Estimated by a model fitted to DFT

[surrogate HSE06] 3C-SiC, Pt_Si-Ni_i pair: binding energy for all-neutral constituents = 1.2 eV